Properties predicted by machine learning for possibly hypothetical materials (not first-principles results):

GaAs0.875Sb0.125/Al0.5625Ga0.4375As0.6875P0.3125 on GaAs(001) by ML-HSE06 + spin-orbit coupling (remark: this method failed a lab check) => conduction band lineup (Al0.5625Ga0.4375As0.6875P0.3125 measured from GaAs0.875Sb0.125) 0.21 eV
interface of Ga0.75In0.25N with Al0.6875In0.3125N, strained to Al0.4375Ga0.5625N (10−10) by ML-HSE06 + spin-orbit coupling (remark: this method failed a lab check) => conduction band lineup (In0.3125Al0.6875N measured from In0.25Ga0.75N) 0.40 eV
interface of Ga0.875In0.125As with Ga0.125Al0.875As, strained to GaAs (110) by ML-HSE06 + spin-orbit coupling (remark: this method failed a lab check) => conduction band lineup (Al0.875Ga0.125As measured from In0.125Ga0.875As) 0.27 eV
interface of AlP0.125As0.875 with Al0.8125In0.1875P, strained to GaAs (001) by ML-HSE06 + spin-orbit coupling (remark: this method failed a lab check) => conduction band lineup (In0.1875Al0.8125P measured from AlAs0.875P0.125) -0.21 eV
interface of InAs0.1875P0.6875Sb0.125 with In0.1875Al0.6875Ga0.125As0.125Sb0.875, strained to InAs (001) by ML-HSE06 + spin-orbit coupling (remark: this method failed a lab check) => conduction band lineup (In0.1875Al0.6875Ga0.125As0.125Sb0.875 measured from InAs0.1875P0.6875Sb0.125) 1.09 eV
interface of Ge0.53125Si0.46875 with Si, strained to In0.175Ga0.825As (001) by ML-HSE06 + spin-orbit coupling (remark: this method failed a lab check) => conduction band lineup (Si measured from Si0.46875Ge0.53125) -0.41 eV
CdS0.9375Se0.0625/In0.1875Al0.75Ga0.0625As0.6875Sb0.3125 on MgSe(001) by ML-HSE06 + spin-orbit coupling (remark: this method failed a lab check) => conduction band lineup (In0.1875Al0.75Ga0.0625As0.6875Sb0.3125 measured from CdS0.9375Se0.0625) 1.03 eV
In0.3125Ga0.6875As/In0.125Ga0.875Sb on GaAs(001) by ML-HSE06 + spin-orbit coupling (remark: this method failed a lab check) => conduction band lineup (In0.125Ga0.875Sb measured from In0.3125Ga0.6875As) 0.39 eV
interface of Ga0.9375Al0.0625N with Mg0.0625Cd0.0625Zn0.875O, strained to Al0.5Ga0.5N (10−10) by ML-HSE06 + spin-orbit coupling (remark: this method failed a lab check) => conduction band lineup (Mg0.0625Cd0.0625Zn0.875O measured from Al0.0625Ga0.9375N) -0.55 eV
interface of CdTe0.875S0.125 with Mg0.5625Cd0.4375Te, strained to CdTe (001) by ML-HSE06 + spin-orbit coupling (remark: this method failed a lab check) => conduction band lineup (Cd0.4375Mg0.5625Te measured from CdS0.125Te0.875) 0.69 eV
interface of In0.375Al0.625As0.4375Sb0.5625 with Ga0.375Al0.625Sb, strained to Al0.0625Ga0.9375Sb (001) by ML-HSE06 + spin-orbit coupling (remark: this method failed a lab check) => conduction band lineup (Al0.625Ga0.375Sb measured from In0.375Al0.625As0.4375Sb0.5625) 0.34 eV
Al0.125Ga0.875Sb/Al0.8125Ga0.1875Sb on Al0.8125Ga0.1875Sb(001) by ML-HSE06 + spin-orbit coupling (remark: this method failed a lab check) => conduction band lineup (Al0.8125Ga0.1875Sb measured from Al0.125Ga0.875Sb) 0.46 eV
interface of In0.375Ga0.625As0.375Sb0.625 with In0.0625Al0.9375As0.5625Sb0.4375, strained to InP (001) by ML-HSE06 + spin-orbit coupling (remark: this method failed a lab check) => conduction band lineup (In0.0625Al0.9375As0.5625Sb0.4375 measured from In0.375Ga0.625As0.375Sb0.625) 0.48 eV
interface of Zn0.6875Mg0.3125O with In0.0625Al0.6875Ga0.25N, strained to ZnO (10−10) by ML-HSE06 + spin-orbit coupling (remark: this method failed a lab check) => conduction band lineup (In0.0625Al0.6875Ga0.25N measured from Mg0.3125Zn0.6875O) 0.45 eV
interface of Si0.71875Ge0.21875Sn0.0625 with ZnTe0.4375Se0.5625, strained to Ge0.875Sn0.125 (001) by ML-HSE06 + spin-orbit coupling (remark: this method failed a lab check) => conduction band lineup (ZnSe0.5625Te0.4375 measured from Si0.71875Ge0.21875Sn0.0625) 0.71 eV
Hg0.6875Cd0.3125Te/ZnTe on GaSb(001) by ML-HSE06 + spin-orbit coupling (remark: this method failed a lab check) => conduction band lineup (ZnTe measured from Hg0.6875Cd0.3125Te) 1.36 eV
interface of Ga0.1875In0.8125P with Al0.5625In0.4375Sb, strained to InP (001) by ML-HSE06 + spin-orbit coupling (remark: this method failed a lab check) => conduction band lineup (In0.4375Al0.5625Sb measured from In0.8125Ga0.1875P) 0.50 eV
Zn0.25Cd0.75S0.8125Se0.1875/AlSb on InAs(110) by ML-HSE06 + spin-orbit coupling (remark: this method failed a lab check) => conduction band lineup (AlSb measured from Zn0.25Cd0.75S0.8125Se0.1875) 1.20 eV
In0.625Al0.375As0.25P0.75/AlAs0.5P0.5 on GaP(110) by ML-HSE06 + spin-orbit coupling (remark: this method failed a lab check) => conduction band lineup (AlAs0.5P0.5 measured from In0.625Al0.375As0.25P0.75) 0.00 eV
interface of Al0.1875In0.8125P with Al0.875In0.125As, strained to InP (110) by ML-HSE06 + spin-orbit coupling (remark: this method failed a lab check) => conduction band lineup (In0.125Al0.875As measured from In0.8125Al0.1875P) 0.34 eV
interface of Ga0.3125In0.6875As with In0.5Al0.5As0.9375Sb0.0625, strained to In0.875Al0.125As (110) by ML-HSE06 + spin-orbit coupling (remark: this method failed a lab check) => conduction band lineup (In0.5Al0.5As0.9375Sb0.0625 measured from In0.6875Ga0.3125As) 0.52 eV
interface of AlP0.0625As0.9375 with ZnSe, strained to GaAs (001) by ML-HSE06 + spin-orbit coupling (remark: this method failed a lab check) => conduction band lineup (ZnSe measured from AlAs0.9375P0.0625) -0.12 eV
interface of Ga0.125Al0.875As with GaP0.3125As0.6875, strained to GaAs (001) by ML-HSE06 + spin-orbit coupling (remark: this method failed a lab check) => conduction band lineup (GaAs0.6875P0.3125 measured from Al0.875Ga0.125As) 0.01 eV
interface of Al0.3125Ga0.6875As0.75P0.25 with AlP0.375As0.625, strained to Si0.5Ge0.5 (001) by ML-HSE06 + spin-orbit coupling (remark: this method failed a lab check) => conduction band lineup (AlAs0.625P0.375 measured from Al0.3125Ga0.6875As0.75P0.25) -0.38 eV
interface of In0.1875Ga0.8125As0.75Sb0.25 with AlAs, strained to AlAs (001) by ML-HSE06 + spin-orbit coupling (remark: this method failed a lab check) => conduction band lineup (AlAs measured from In0.1875Ga0.8125As0.75Sb0.25) 0.22 eV
interface of In0.3125Ga0.6875As0.375P0.625 with AlP0.5625As0.4375, strained to AlP (001) by ML-HSE06 + spin-orbit coupling (remark: this method failed a lab check) => conduction band lineup (AlAs0.4375P0.5625 measured from In0.3125Ga0.6875As0.375P0.625) -0.41 eV
interface of Cd0.9375Mg0.0625Se0.5625Te0.4375 with InAs, strained to CdS0.4375Te0.5625 (001) by ML-HSE06 + spin-orbit coupling (remark: this method failed a lab check) => conduction band lineup (InAs measured from Cd0.9375Mg0.0625Se0.5625Te0.4375) -0.65 eV
interface of Ge0.0625Si0.9375 with In0.625Al0.3125Ga0.0625As, strained to Si0.5Ge0.5 (001) by ML-HSE06 + spin-orbit coupling (remark: this method failed a lab check) => conduction band lineup (In0.625Al0.3125Ga0.0625As measured from Si0.9375Ge0.0625) 0.34 eV
interface of ZnTe with GaAs, strained to InP (001) by ML-HSE06 + spin-orbit coupling (remark: this method failed a lab check) => conduction band lineup (GaAs measured from ZnTe) -1.16 eV
interface of GaSb0.8125P0.1875 with In0.25Al0.25Ga0.5As, strained to GaAs (001) by ML-HSE06 + spin-orbit coupling (remark: this method failed a lab check) => conduction band lineup (In0.25Al0.25Ga0.5As measured from GaP0.1875Sb0.8125) -0.18 eV
GaAs0.5Sb0.5/InAs0.875Sb0.125 on GaSb(001) by ML-HSE06 + spin-orbit coupling (remark: this method failed a lab check) => conduction band lineup (InAs0.875Sb0.125 measured from GaAs0.5Sb0.5) -0.44 eV
interface of Ga0.625In0.375Sb with In0.1875Al0.75Ga0.0625As0.8125Sb0.1875, strained to AlAs0.1875Sb0.8125 (110) by ML-HSE06 + spin-orbit coupling (remark: this method failed a lab check) => conduction band lineup (In0.1875Al0.75Ga0.0625As0.8125Sb0.1875 measured from In0.375Ga0.625Sb) -0.06 eV